At the ML model of the study of adsorption in HSE06+D4 (starting from r2SCAN's structures) level, the (111) La2MgRh4Pt3 surface (space group P-4m2, no. 115) shows an E_ads(N) from HSE06+D4 of -0.81 eV. According to ML-BEEF-vdW, on RPBE's structures, the (20-3) GaSb24As7S48 surface (space group Cm, no. 8) has a BEEF-vdW adsorption energy of CO of -0.16 eV. According to ML-r2SCAN meta-GGA, the (110) CoAl2Si surface (space group Cmc2_1, no. 36) has a r²SCAN adsorption energy of OH of -1.56 eV. At the ML-r2SCAN meta-GGA level, the (001) ZrHgPd surface (space group Pnma, no. 62) shows a r2SCAN-calculated chlorine adsorption energy ΔE_Cl of -1.57 eV. According to ML-r2SCAN meta-GGA, the (010) surface of Y3Re2 (space group Cmmm) has a r2SCAN-calculated oxygen adsorption energy ΔE_O of -3.24 eV. At the ML model of the study of adsorption in HSE06+D4 (starting from r2SCAN's structures) level, the (10-14) Mn5Rh4Pt surface (space group R-3m, no. 166) shows a HSE06-D4 adsorption energy of H2O of -0.75 eV. At the ML-RPBE level, the (11-23) BiPSe3 surface (space group R3m, no. 160) shows an energy of hydrogen adsorption with the revised Perdew–Burke–Ernzerhof (RPBE) functional of 0.28 eV. At the ML model of the study of adsorption in HSE06+D4 (starting from r2SCAN's structures) level, the (110) surface of Cd2PdNpO6 (space group C2/m) shows a HSE06-D4 adsorption energy of NH3 of -1.34 eV. According to ML-RPBE, the (51-2) La2AgAl3 surface (space group Cm, no. 8) has an energy of hydrogen adsorption with the revised Perdew–Burke–Ernzerhof (RPBE) functional of -0.57 eV. At the ML model of the study of adsorption in HSE06+D4 (starting from r2SCAN's structures) level, the (11-20) surface of CuOsO3 (space group R-3c) shows a HSE06-D4 adsorption energy of H2O of -1.19 eV. According to ML-r2SCAN meta-GGA, the (112) surface of FeRe (space group I41/amd) has a r²SCAN adsorption energy of H2O of -0.71 eV. According to an ML model of the study of adsorption in HSE06+D4 (starting from r2SCAN's structures), the (010) surface of Th3Ta2N6 (space group Cmmm) has a HSE06-D4 adsorption energy of H2O of -1.07 eV. According to an ML model of the study of adsorption in HSE06 (starting from r2SCAN's structures), the (211) pyrochlore Mn2Tl2O7 surface has a ΔE_ads(NH3) at the HSE06 level of -1.35 eV. At the ML-RPBE level, the (10-11) MgPt3B2 surface (space group P6_222, no. 180) shows a *CO adsorption energy ΔE from RPBE of -1.25 eV. According to an ML model of the study of adsorption in HSE06+D4 (starting from r2SCAN's structures), the (110) surface of CsSrSbO3 (space group P213) has an E_ads(F) from HSE06+D4 of -0.24 eV. At the ML-RPBE level, the (101) LiMgAl surface (space group Pmn2_1, no. 31) shows an energy of sulfur adsorption with the revised Perdew–Burke–Ernzerhof (RPBE) functional of -2.09 eV. According to an ML model of the study of adsorption in HSE06+D4 (starting from r2SCAN's structures), the (10-10) Zr15FeP16 surface (space group P-6m2, no. 187) has an E_ads(N) from HSE06+D4 of -1.14 eV. According to an ML model of the study of adsorption in HSE06 (starting from r2SCAN+rVV10's structures), the (112) TiNiPdZn surface (space group I-4m2, no. 119) has a hybrid-DFT (HSE06) adsorption energy for *S of -2.29 eV. According to ML-RPBE, the (10-14) ScNbSe2 surface (space group P6_3/mmc, no. 194) has an energy of oxygen adsorption with the revised Perdew–Burke–Ernzerhof (RPBE) functional of -2.11 eV. At the ML model of the study of adsorption in HSE06 (starting from r2SCAN+rVV10's structures) level, the (100) Ti3TlBi surface (space group Pm-3m, no. 221) shows a hybrid-DFT (HSE06) adsorption energy for *S of -3.31 eV. According to ML-RPBE, the (001) Cu3SiLa4 surface (space group I-42m, no. 121) has an energy of nitrogen adsorption with the revised Perdew–Burke–Ernzerhof (RPBE) functional of -1.67 eV. At the ML model of the study of adsorption in HSE06 (starting from r2SCAN's structures) level, the (111) surface of Ba3Hf2Cr5C3N2 (space group Amm2) shows a hybrid-DFT (HSE06) adsorption energy for *H of -1.07 eV. According to ML-RPBE, the (001) Ti6Zn5Au2 surface (space group C2/m, no. 12) has an energy of chlorine adsorption with the revised Perdew–Burke–Ernzerhof (RPBE) functional of -0.97 eV. According to ML-RPBE, the (010) surface of TiPt5Ge (space group Cm) has a *CO adsorption energy ΔE from RPBE of -1.35 eV. At the ML-r2SCAN meta-GGA level, the (11-20) RuPtO4 surface (space group P-3, no. 147) shows a r²SCAN adsorption energy of CH3 of -0.45 eV. At the ML-r2SCAN meta-GGA level, the (11-20) La3YAl8 surface (space group R3m, no. 160) shows a r²SCAN adsorption energy of CO of -1.71 eV. According to ML-r2SCAN meta-GGA, the (0001) Sr3PdSn8 surface (space group R3m, no. 160) has a r²SCAN adsorption energy of OH of -0.98 eV. According to an ML model of the study of adsorption in HSE06 (starting from r2SCAN's structures), the (0001) surface of Au2Pd3 (space group R-3m) has a ΔE_ads(CO) at the HSE06 level of -0.87 eV. At the ML-BEEF-vdW, on RPBE's structures level, the (100) Hf2ZrSbN surface (space group Cmcm, no. 63) shows a BEEF-vdW adsorption energy of OOH of 1.42 eV. At the ML-RPBE level, the (001) La3SiTe2 surface (space group Immm, no. 71) shows a *CH3 adsorption energy ΔE from RPBE of 0.67 eV. At the ML-r2SCAN meta-GGA level, the (001) Sn4MnTe4 surface (space group I-42m, no. 121) shows a r2SCAN-calculated fluorine adsorption energy ΔE_F of -0.17 eV. According to ML-r2SCAN meta-GGA, the (0001) hexagonal Y3Ge5 surface (space group P-62c, no. 190) has a r2SCAN-calculated hydrogen adsorption energy ΔE_H of -0.49 eV.